Learned estimates of DFT results for real and hypothetical materials (not calculations):

Task: estimate the ML-r2SCAN+U result for Mn2Te3S8 [C2/c] (at 300 K).
Answer: median phonon lifetime (heat-carrying modes) 8.4 ps

Task: estimate the ML-r2SCAN+rVV10 result for Bi2CdSb6Zn3 [No. 18] (T/K = 300).
Answer: median phonon lifetime (heat-carrying modes) 62 ps

Q: What does ML-r2SCAN give for Sn2CdPbSe3S [Cm] (at 300 K)?
A: The median phonon lifetime (heat-carrying modes) is 9.9 ps.

Task: estimate the ML-r2SCAN result for HfK2O3 [No. 62] (T/K = 300).
Answer: median phonon lifetime (heat-carrying modes) 2.16 ps

Task: estimate the ML-r2SCAN result for LuO3Y [No. 62] (T/K = 300).
Answer: median phonon lifetime (heat-carrying modes) 2.84 ps

Task: estimate the ML-r2SCAN result for Ba4ZnS5 [R3m] (at 300 K).
Answer: median phonon lifetime (heat-carrying modes) 11.4 ps

Task: estimate the ML-r2SCAN+rVV10 result for AlSe2 [No. 2] (T/K = 300).
Answer: median phonon lifetime (heat-carrying modes) 11.3 ps

Task: estimate the ML-r2SCAN result for CaO6TeZn2 [No. 15] (T/K = 300).
Answer: median phonon lifetime (heat-carrying modes) 16.3 ps

Q: What does ML-r2SCAN give for Ba3O9Sn2Ti [No. 164] (T/K = 300)?
A: The median phonon lifetime (heat-carrying modes) is 12.2 ps.

Task: estimate the ML-r2SCAN result for Al3GaKN4P5 [No. 7] (T/K = 300).
Answer: median phonon lifetime (heat-carrying modes) 5.8 ps

Q: What does ML-r2SCAN+rVV10 give for KNiS [No. 62] (T/K = 300)?
A: The median phonon lifetime (heat-carrying modes) is 3.97 ps.

Q: What does ML-r2SCAN+U give for Nb2Ni4O9 [No. 165] (T/K = 300)?
A: The median phonon lifetime (heat-carrying modes) is 13.9 ps.

Task: estimate the ML-r2SCAN result for Rb3NiO(CO3)(O2)2 [P4/mmm] (at 300 K).
Answer: median phonon lifetime (heat-carrying modes) 3.73 ps

Q: What does ML-r2SCAN give for K2C5O9N8 [P-1] (at 300 K)?
A: The median phonon lifetime (heat-carrying modes) is 2.74 ps.

Q: What does ML-r2SCAN give for TiTl4W3CO12 [P63/m] (at 300 K)?
A: The median phonon lifetime (heat-carrying modes) is 2.54 ps.

Task: estimate the ML-r2SCAN+rVV10 result for Cs2CuTaSe4 [Fddd] (at 300 K).
Answer: median phonon lifetime (heat-carrying modes) 7.4 ps